Machine-learning estimates for possibly hypothetical materials.

Formula & Symmetry & System & Theory & Remark & Formation energy with Fermi level in mid gap [eV] \\
\hline
rhombohedral Bi₂Se₃ & R3̄m & Ca replacing Bi (Ca_{Bi}), in the growth that favours it most & ML-r2SCAN+rVV10 with HSE06 band edges & further charges may be stable & 0.32 \\